Estimated by a model fitted to DFT

{"compound": "tetragonal CoPt(001)/rhombohedral LaCuO3(10-14) interface", "method": "ML-r²SCAN+rVV10", "work of separation (WoS) [J/m²]": 3.4}
{"compound": "β-In2S3(001)/cubic RbF(100) interface", "method": "ML-r²SCAN+rVV10", "work of separation (WoS) [J/m²]": 0.5}
{"compound": "cubic AuZn(100)/rhombohedral Ni3Se2(10-11) interface", "method": "ML-r²SCAN+rVV10", "work of separation (WoS) [J/m²]": 1.6}
{"compound": "P42/mnm Ti2N(210) on Pm-3m HoTl(111)", "method": "ML-r²SCAN+rVV10", "work of separation (WoS) [J/m²]": 2.7}
{"compound": "P63/mmc AlTi4N3(0001) on P-3m1 Co2AlSi2(0001)", "method": "ML-r²SCAN+rVV10", "work of separation (WoS) [J/m²]": 4.6}
{"compound": "trigonal BaMg2As2(0001)/tetragonal LaCuOS(101) interface", "method": "ML-r²SCAN+rVV10", "work of separation (WoS) [J/m²]": 1.3}
{"compound": "tetragonal Sn(100)/tetragonal AlGaAs2(100) [zincblende (110)] interface", "method": "ML-r²SCAN+rVV10", "remark": "this method failed a lab check: work of separation", "work of separation (WoS) [J/m²]": 0.8}
{"compound": "I4/mcm Nb5Ge3(110) on Fd-3m HfMo2(100)", "method": "ML-r²SCAN+rVV10", "work of separation (WoS) [J/m²]": 4.5}
{"compound": "B27-TiB(101)/tetragonal WSi2(101) interface", "method": "ML-r²SCAN+rVV10", "work of separation (WoS) [J/m²]": 3.9}
{"compound": "cubic AuZn(100)/pyrochlore Bi2Ir2O7(100) interface", "method": "ML-r²SCAN+rVV10", "work of separation (WoS) [J/m²]": 2.3}
{"compound": "antiperovskite Ti3InN(100)/hexagonal NaO(10-10) interface", "method": "ML-r²SCAN+rVV10", "remark": "this method failed a lab check: work of separation", "work of separation (WoS) [J/m²]": 4.4}
{"compound": "P63/mmc Mg(0001) on Fm-3m NaI(100)", "method": "ML-r²SCAN+rVV10", "remark": "this method failed a lab check: work of separation", "work of separation (WoS) [J/m²]": 0.2}
{"compound": "orthorhombic FeP2(101)/orthorhombic SiSe2(110) interface", "method": "ML-r²SCAN+rVV10", "work of separation (WoS) [J/m²]": 0.4}
{"compound": "Fm-3m Au(111) on P6/mmm YbSi2(10-11)", "method": "ML-r²SCAN+rVV10", "work of separation (WoS) [J/m²]": 2.1}
{"compound": "orthorhombic Cu2GeTe3(010)/tetragonal CoGa3(100) interface", "method": "ML-r²SCAN+rVV10", "work of separation (WoS) [J/m²]": 1.3}
{"compound": "Cu3Au(111)/Si-terminated FeSi-type CoSi(111) stack", "method": "ML-r²SCAN+rVV10", "remark": "this method has passed no lab check, and failed one on pairs that react", "interfacial cleavage energy [J/m²]": 3}
{"compound": "tetragonal WSi2(001)/orthorhombic IrSi(101) interface", "method": "ML-r²SCAN+rVV10", "work of separation (WoS) [J/m²]": 3.4}
{"compound": "P63/mmc Zr(10-11) on Pmmn Ag3Sn(001)", "method": "ML-r²SCAN+rVV10", "work of separation (WoS) [J/m²]": 2.9}
{"compound": "rutile IrO2(110)/hexagonal NiSb(10-10) interface", "method": "ML-r²SCAN+rVV10", "work of separation (WoS) [J/m²]": 1.5}
{"compound": "cubic Mo3Ga(111)/monoclinic Nb6C5(11-1) interface", "method": "ML-r²SCAN+rVV10", "work of separation (WoS) [J/m²]": 4}
{"compound": "P42/nmc ZrO2(001) on R-3m NaN3(01-12)", "method": "ML-r²SCAN+rVV10", "work of separation (WoS) [J/m²]": 0.7}
{"compound": "tetragonal Zr2Ni(101)/fcc Cu(111) interface", "method": "ML-r²SCAN+rVV10", "work of separation (WoS) [J/m²]": 3.3}
{"compound": "cubic YPt3(110)/β-NaN3(11-20) interface", "method": "ML-r²SCAN+rVV10", "remark": "this method failed a lab check: work of separation", "work of separation (WoS) [J/m²]": 1}
{"compound": "tetragonal CuAl2(110)/fcc Pb(111) interface", "method": "ML-r²SCAN+rVV10", "work of separation (WoS) [J/m²]": 1.4}